Surrogate-model predictions

theta-aluminum(III) oxide (C2/m, #12), aluminum-site titanium next to a manganese interstitial; ML-predicted HSE06 hybrid DFT (remark: shallow levels aren't counted); transition level ε(0/+) measured from the VBM: 4.23 eV
beta-Ga2O3 (C2/m), P on Ga's site next to Si on Ga's site; ML-HSE06 hybrid DFT (remark: shallow levels aren't counted); transition level ε(+/3+) measured from the VBM: 3.35 eV
indium gallium zinc oxide (P2/m, #10), zinc-site silver next to an iron interstitial, chemically ordered alloy; surrogate HSE06 hybrid DFT (remark: shallow levels aren't counted); transition level ε(+/2+) measured from the VBM: 1.02 eV
C-type yttrium sesquioxide, yttrium-site silver next to yttrium-site calcium; ML-estimated HSE06 hybrid DFT (remark: shallow levels aren't counted); transition level ε(2−/−) measured from the VBM: 1.65 eV
zinc telluride, cobalt interstitial next to a lithium interstitial; ML-HSE06 hybrid DFT; pairing energy (neutral defects, positive = bound): 0.57 eV
gallium mononitride, nitrogen-site phosphorus next to gallium-site yttrium; ML-HSE06 hybrid DFT; pairing energy ((P_N–Y_Ga)⁰ from P_N⁰ + Y_Ga⁰, positive = bound): -0.44 eV
gallium monophosphide, phosphorus-site chlorine next to an iron interstitial; estimated HSE06 hybrid DFT; pairing energy (neutral defects, positive = bound): 0.5 eV
diamond cubic Si (Fd-3m), Au on Si's site next to H on Si's site; surrogate HSE06 hybrid DFT; pairing energy ((Au_Si–H_Si)⁰ from Au_Si⁺ + H_Si⁻, positive = bound): 1.53 eV